Surrogate-model predictions

| Formula | Method | Remark | Work of separation (WoS) [J/m2] |
|---|---|---|---|
| PdSb2(111) on a Rh(111) substrate | estimated r2SCAN+rVV10 | - | 2.9 |
| Pt5Se4(001) on a Cu3TaSe4(110) substrate | estimated r2SCAN+rVV10 | this method failed a lab check: work of separation | 0.7 |
| Cu(111) on a Pd5B2(201) substrate | estimated r2SCAN+rVV10 | - | 3.2 |
| Zn(0001) on a ZrB12(111) substrate | estimated r2SCAN+rVV10 | - | 2.4 |